Estimated by a model fitted to DFT

Within ML-DFT (r2SCAN), titanium hopping between interstitial positions in SiC (F4̄3m, no. 216) (3C, q = 0) is found to have a migration barrier of 2.31 eV.